{"compound": "Sc3Al3C2O5", "space_group": "P63/mmc", "method": "ML-DFT-HSE06", "static εr": 20}
{"compound": "monoclinic Al7YP8", "space_group": "Pc, No. 7", "method": "ML-r2SCANh", "static εr": 10}
{"compound": "triclinic Ag5Li2F12", "space_group": "P-1, No. 2", "method": "ML-r2SCAN and HSE06", "static εr": 8}
{"compound": "orthorhombic Ag2EuLaO4", "space_group": "Pcca, No. 54", "method": "ML-r2SCANh", "static εr": 13}
{"compound": "monoclinic In2Ag2TeS3", "space_group": "C2, No. 5", "method": "ML-r2SCAN and r2SCAN+rVV10", "static εr": 10}
{"compound": "tetragonal DyLaSrO4", "space_group": "I4mm, No. 107", "method": "ML-DFT-r2SCAN", "static εr": 38}
{"compound": "Np2Mn3O8", "space_group": "P63", "method": "ML-r2SCAN+U and PBEsol+U", "static εr": 20}
{"compound": "rhombohedral ordered Cd0.8Zn0.2Se", "space_group": "R3m, No. 160", "method": "ML-r2SCAN and r2SCAN+rVV10", "static εr": 10}
{"compound": "hexagonal MgKSb", "space_group": "P63/mmc, No. 194", "method": "ML-r2SCAN and r2SCAN+rVV10", "static εr": 11}
{"compound": "orthorhombic DyCeCs2F8", "space_group": "Pna21, No. 33", "method": "ML-r2SCAN+U and HSE06", "static εr": 9}
{"compound": "monoclinic ordered BaTe0.75S0.25", "space_group": "Pm, No. 6", "method": "ML-r2SCAN and r2SCAN+rVV10", "static εr": 13}
{"compound": "monoclinic Cd3PH3", "space_group": "Pm, No. 6", "method": "ML-r2SCANh", "static εr": 16}